Estimates, from a fitted model

compound | ML-estimated formation enthalpy [eV per atom]
Rb2BF5, -3.2
RbKTe, -1.2
MnNi3Ga9, -0.30
HoEr, -0.08
Cs2ZnI4, -1.4
Pd3Hg2, -0.24
LuHfGa2O4F5, -3.4
RbSe, -1.1